Machine-learning estimates, not calculations

C occupying one O site immediately neighbouring Cl occupying one O site in HfSiO4 (I41/amd) was studied in surrogate HSE06, where its binding energy (attraction positive) for C_O(+2) + Cl_O(+1) → C_O–Cl_O(+3) equals 0.06 eV. The Ta_Al-W_Al pair in alpha-Al2O3 (R-3c) was studied in ML-estimated HSE06, where its binding energy of the pair in charge state +1 equals 1.06 eV. Within ML-estimated HSE06, the Mn_i defect as a nearest neighbour of C occupying one Si site in 3C-SiC is found to have a Fermi-level-dependent binding energy at the valence band's top of 2 eV. Within ML-predicted HSE06, Te at a site normally held by N paired with C at a site normally held by N at nearest-neighbour distance in wurtzite GaN (P63mc) is found to have a binding energy (positive if they attract) (C_N(0) + Te_N(+2) → C_N–Te_N(+2)) of 1.3 eV. A S atom occupying an O site beside a Re_Zr substitution in monoclinic ZrO2 (P21/c) was studied in ML-HSE06, where its binding energy (positive if they attract) (between neutral defects) equals 0.57 eV. Within ML-predicted HSE06, the Nb_Al substitutional defect and a single Ag atom replacing Al on neighbouring sites in wurtzite AlN is found to have a reaction energy gain for Ag_Al(0) + Nb_Al(+2) → Ag_Al–Nb_Al(+2) of 0.39 eV. Within surrogate HSE06, N on P's site next to Re on Ga's site in zinc-blende GaP is found to have a pair binding energy at total charge -1 of 0.39 eV. Within surrogate HSE06, a single F atom replacing O and substitutional As on the In site side by side in bixbyite In2O3 (Ia-3) is found to have a defect-pair binding energy for As_In(0) + F_O(+1) → As_In–F_O(+1) of 0.53 eV. Within estimated HSE06, the S_Ge-V_Ge complex in SiGe, ordered as zinc blende (the real alloy is random) is found to have a binding energy for E_F pinned at the conduction band's bottom of 1.56 eV. The W_Hf-Li_i pair in polar orthorhombic HfO2 was studied in surrogate HSE06, where its energy released by the reaction W_Hf(+1) + Li_i(+1) → W_Hf–Li_i(+2) equals 0.12 eV. Within ML-estimated HSE06, Mg on Zr's site next to W on Hf's site in HfZrO4 (Pc) (an ordered alloy) is found to have a binding energy, neutral complex from neutral partners of 5.26 eV. Within ML-predicted HSE06, a complex of a La_Ga substitution and an As vacancy in zinc-blende GaAs (F-43m) is found to have a binding energy (positive if they attract) (between neutral defects) of 1.18 eV. Within surrogate DFT-HSE06, the complex formed by B on a lattice site and interstitial vanadium in silicon (Si) is found to have an association energy (> 0 is attractive) for neutral pair from neutral constituents of 1.54 eV. Within estimated HSE06, an interstitial Ni atom adjacent to Re substituting for In in cubic InP (F-43m) is found to have a binding energy evaluated at the valence band's top of -0.55 eV. Within ML-estimated HSE06, a complex of a C_O substitution and tellurium in place of one oxygen atom in quartz-type GeO2 is found to have a binding energy at E_F = the host's own trapped hole's level of -0.37 eV. Within ML-estimated HSE06, B at a site normally held by Ga adjacent to Sn substituting for Ga in crystalline InGaZnO4, with Ga and Zn ordered in rows is found to have a fixed-charge binding energy (q = +1) of 0.17 eV. Within ML-HSE06, a nearest-neighbor pair of a V_O vacancy and a vacant Mg site in MgO (Fm-3m) is found to have a binding energy (positive if they attract) (v_Mg(-2) + v_O(+1) → v_Mg–v_O(-1)) of 1.29 eV. Within ML-predicted HSE06, an extra Mo atom between lattice sites and the W_Mo substitutional defect side by side in 2H-MoS2 is found to have a binding energy evaluated at the conduction band's bottom of 0.2 eV. Within ML-predicted HSE06, the Mg_Zn substitutional defect immediately neighbouring Cl on the O sublattice in wurtzite ZnO (P63mc) is found to have a binding energy in the neutral charge state of -0.11 eV. Bi on Ge's site next to interstitial vanadium (V, which isn't a vacancy) in diamond-cubic Ge (Fd-3m) was studied in surrogate HSE06 hybrid DFT, where its binding energy E<sub>b</sub> (Fermi energy at mid-gap, energy cost of separating the pair) equals -0.05 eV. Se on the N sublattice directly beside I occupying one O site in orthorhombic Si2N2O was studied in ML-HSE06, where its energy gain upon I_O(+1) + Se_N(+1) → I_O–Se_N(+2) equals -0.48 eV. S on O's site next to interstitial Cu in cassiterite (SnO2) was studied in estimated HSE06, where its binding energy for all-neutral constituents equals 0.47 eV.